Estimates for ideal, clean interfaces

[ML-predicted r2SCAN+rVV10] SrNbO₃(010) (Pnma) on top of ThTe(110) (Pm3̄m): interface separation energy = 1.8 J/m²
[ML-predicted r2SCAN+rVV10] Ta₂C(0001) (P3̄m1) on top of CoSn₂(110) (I4/mcm): interface separation energy = 3.6 J/m²
[ML-predicted r2SCAN+rVV10] Ni₃Sn₄(100) (C2/m) on top of Cu₃Au(100) (Pm3̄m): interface separation energy = 2.9 J/m²
[ML-predicted r2SCAN+rVV10] YZn(110) (Pm3̄m) on top of SmRh(111) (Pm3̄m): interface separation energy = 2.9 J/m²